Neither calculated nor measured, every value below is a machine-learned model's estimate of what the named method would find. Some random noise has been added.

Applied to W at a site normally held by Ge paired with a single Cu interstitial at nearest-neighbour distance in SiGe (F-43m), ML-HSE06 gives the complex binding energy (sum of the two neutral formation energies minus that of the neutral pair) as 2.64 eV.
The ML-HSE06 prediction for the binding energy of the added interstitial of a single Cu interstitial trapped by a vacancy decorated with one Si on adjacent substitutional sites in Ge (Fd-3m) (remark: all defects neutral) is 3.6 eV.
ML-HSE06 trap binding energy (last interstitial only, all species neutral, positive if trapped) for one Cr atom in an interstitial position attached to a vacant site bordered by four C in substitutional positions in germanium: about 3.4 eV.
In this work, the neutral complex binding energy for Mn at a site normally held by Si paired with the Ag-on-Si substitution at nearest-neighbour distance in silicon at the ML-HSE06 level is about 0.6 eV.
System: the 1NN complex of a substitutional Au atom with the Se-on-Si substitution in Si (Fd-3m) (remark: all defects neutral); functional: ML-HSE06; binding energy: 1.7 eV.
ML-HSE06 neutral complex binding energy for a single Fe atom replacing Si adjacent to Nb at an interstitial site in silicon: 2.1 eV.
For the total complex binding energy (summed formation energies of the neutral constituents minus that of the neutral cluster) for a cluster of two Sn and one Zn substituted next to a vacancy in silicon, the ML-HSE06 value is 3.6 eV.
As for the W interstitial with the Al-on-Si substitution as its nearest neighbour in silicon, the pair binding energy (energy of the isolated neutral defects minus that of the neutral pair) with ML-HSE06 comes out at 1.7 eV.
Note that the ML-HSE06 defect-pair binding energy for the nearest-neighbour pair of substitutional P on the Si site and Zr occupying one Si site in SiGe, ordered as zinc blende (the real alloy is random) (remark: all defects neutral) is about 0.8 eV.
The ML-HSE06 prediction for the pairing energy (isolated neutral defects minus neutral pair, positive if bound) of the nearest-neighbour pair of a substitutional Sc atom and a vacancy on the Si sublattice in silicon is 3.30 eV.
Result for a vacant site bordered by three Te and one Bi in substitutional positions in silicon, ML-HSE06 level, overall cluster binding energy (all species neutral, positive when more stable than the fully separated parts): about 10.02 eV.
The short answer is that the ML-HSE06 pairing energy (isolated neutral defects minus neutral pair, positive if bound) for the As-on-Si substitution as a nearest neighbour of substitutional Hf on the Ge site in SiGe, ordered as zinc blende (the real alloy is random) is 1.6 eV.
The value we adopt for the ML-HSE06 pairwise binding energy of the Sr-on-Ge substitution and Sr substituting for Si on neighbouring sites in SiGe, ordered as zinc blende (the real alloy is random) (remark: all defects neutral) is 2.32 eV.
The association energy (energy released on pairing, with all species neutral) obtained with ML-HSE06 for Y substituting for Ge and the Ca-on-Si substitution on neighbouring sites in SiGe, ordered as zinc blende (the real alloy is random) is about 2.6 eV.
The interstitial-to-cluster binding energy for Zn at an interstitial site trapped by a vacancy with three Be on neighbouring lattice sites in Si (remark: all defects neutral), according to ML-HSE06, is 3.1 eV.
The table lists the ML-HSE06 pair binding energy (energy of the isolated neutral defects minus that of the neutral pair) for an interstitial Ag atom directly beside the vanadium-on-Ge substitution in SiGe as about 2.02 eV.
[ML-HSE06] The defect-pair binding energy (all species neutral, positive for attraction) for a defect pair in SiGe (F-43m) with one F atom in an interstitial position next to an interstitial S atom is 0.93 eV.
Note that the ML-HSE06 total complex binding energy (summed formation energies of the neutral constituents minus that of the neutral cluster) for the vacancy-dopant cluster SnN3V in germanium is 5.6 eV.
